Estimates for ideal, clean interfaces

With ML-r²SCAN+rVV10, we obtain for orthorhombic ZrSi(111) with an orthorhombic YGe(001) overlayer a work of separation per unit area of 1.86 J/m².
With ML-r²SCAN+rVV10, we obtain for Hf(0001) on PbWO4(001) (scheelite structure) (remark: this method failed a lab check: a work of adhesion's change between two substrates) an interface separation energy of 2.6 J/m².
With ML-r²SCAN+rVV10, we obtain for hexagonal PtSb(10-10) with an orthorhombic FeB(001) overlayer a work of separation per unit area of 2.28 J/m².
Calculations on orthorhombic SrSn(001) with a tetragonal Sn(100) overlayer with ML-r²SCAN+rVV10 yield a work of separation per unit area of 1.05 J/m².
Calculations on trigonal V6C5(0001) with a hexagonal NbSe2(0001) overlayer with ML-r²SCAN+rVV10 yield a work of separation per unit area of 1.12 J/m².
Calculations on Be(0001) on a LaScO3(100) substrate with ML-r²SCAN+rVV10 (remark: this method failed a lab check: a work of adhesion's change between two substrates) yield an interface separation energy of 1.36 J/m².
With ML-r²SCAN+rVV10, we obtain for Pm-3n Mo3Ga(110) on P21/m ZrS3(001) (remark: this method failed a lab check: work of separation) a work of separation per unit area of 2.28 J/m².
With ML-r²SCAN+rVV10, we obtain for Fm-3m GdSb(100) on P213 CoSi(111) a work of separation per unit area of 2.21 J/m².
Calculations on cubic ScPt3(100) with a CsCl-type NdHg(110) overlayer with ML-r²SCAN+rVV10 yield a work of separation per unit area of 3.35 J/m².
With ML-r²SCAN+rVV10, we obtain for V(110) on BaO-ended BaSnO3(001) (cubic perovskite structure) (remark: this method failed a lab check: a work of adhesion's change between two substrates) an interface separation energy of 1.48 J/m².
With ML-r²SCAN+rVV10, we obtain for body-centered tetragonal In(101) with a cubic Fe(100) overlayer a work of separation per unit area of 2.68 J/m².
With ML-r²SCAN+rVV10, we obtain for fcc Cu(110) with a monoclinic Co2Al9(001) overlayer a work of separation per unit area of 3.19 J/m².
With ML-r²SCAN+rVV10, we obtain for matlockite-type PbBrF(001) with a bcc Li(100) overlayer (remark: this method failed a lab check: work of separation) a work of separation per unit area of 0.47 J/m².
Calculations on Ni(111) on a zinc blende-structured SiC(110) substrate with ML-r²SCAN+rVV10 (remark: this method failed its lab check) yield an interface separation energy of 3.72 J/m².
With ML-r²SCAN+rVV10, we obtain for Ru(0001) on a NiSi(210) substrate (remark: this method has passed no lab check, and failed one on pairs that react) an interface separation energy of 4.27 J/m².
Calculations on cubic VH2(110) with a cubic ZrB12(110) overlayer with ML-r²SCAN+rVV10 yield a work of separation per unit area of 3.64 J/m².
Calculations on orthorhombic SrSn(111) with an orthorhombic ScSi(010) overlayer with ML-r²SCAN+rVV10 yield a work of separation per unit area of 1.26 J/m².
With ML-r²SCAN+rVV10, we obtain for Fm-3m NdTe(100) on P6/mmm LaZn5(0001) a work of separation per unit area of 1.46 J/m².
Calculations on tetragonal Ni2B(101) with an orthorhombic TiGe2(111) overlayer with ML-r²SCAN+rVV10 yield a work of separation per unit area of 3.4 J/m².
With ML-r²SCAN+rVV10, we obtain for orthorhombic LaRh(010) with a cubic BaMoO3(100) overlayer a work of separation per unit area of 3.15 J/m².
Calculations on Mo(110) on a WSi-ended W5Si3(110) substrate with ML-r²SCAN+rVV10 (remark: this method has passed no lab check, and failed one on pairs that react) yield an interface separation energy of 4.93 J/m².
With ML-r²SCAN+rVV10, we obtain for pyrite-type RuTe2(110) with a TiO2(110) (P42/mnm) overlayer a work of separation per unit area of 0.69 J/m².
With ML-r²SCAN+rVV10, we obtain for MoSi2-type OsAl2(001) with an α-V3S(110) overlayer (remark: this method failed a lab check: work of separation) a work of separation per unit area of 3.31 J/m².
With ML-r²SCAN+rVV10, we obtain for tetragonal Ti5Se4(110) with a B2 TiTc(100) overlayer a work of separation per unit area of 2.46 J/m².
With ML-r²SCAN+rVV10, we obtain for tetragonal AgYTe2(100) with a trigonal TiSe2(0001) overlayer (remark: this method failed a lab check: work of separation) a work of separation per unit area of 0.19 J/m².
Calculations on monoclinic Nb2O5(100) with an α2-Ti3Al(0001) overlayer with ML-r²SCAN+rVV10 (remark: this method failed a lab check: work of separation) yield a work of separation per unit area of 3.78 J/m².
Calculations on C15 YPt2(110) with a bcc Mo(110) overlayer with ML-r²SCAN+rVV10 yield a work of separation per unit area of 4.09 J/m².
Calculations on hexagonal AlN(11-20) with a cubic YbHg(110) overlayer with ML-r²SCAN+rVV10 (remark: this method failed a lab check: work of separation) yield a work of separation per unit area of 1.41 J/m².
With ML-r²SCAN+rVV10, we obtain for cubic FeCo(110) with a cubic Sr3SnO(110) overlayer a work of separation per unit area of 1.49 J/m².
With ML-r²SCAN+rVV10, we obtain for Pbcn V2C(110) on Pm-3m FeNi3(110) a work of separation per unit area of 5.73 J/m².
With ML-r²SCAN+rVV10, we obtain for cubic Ba3SnO(110) with an orthorhombic YSi(010) overlayer a work of separation per unit area of 0.68 J/m².
Calculations on rock-salt LaBi(100) with a cubic CoSi2(111) overlayer with ML-r²SCAN+rVV10 yield a work of separation per unit area of 1.54 J/m².